* scandium silver selenide (Sc2Ag2Se3) in #12: ML-r²SCAN+rVV10 and r²SCAN electron polaron mass 0.90 m_e
* thallium zirconium bromide (Tl2ZrBr6) in #12: ML-r²SCAN+U+rVV10 magnetic moment 0.000 μB/atom
* molybdenum telluride (MoTe2) in #187, C_Mo, growth conditions most conducive to defect formation: ML-r²SCAN+rVV10 with HSE06 band edges (remark: further charges may be stable) formation energy with Fermi level at valence band top (charge +1) 2.68 eV
* Zn2Al3CrO8 in P1: ML-r²SCAN+U shifted to the HSE06 gap birefringence at 589 nm 0.0222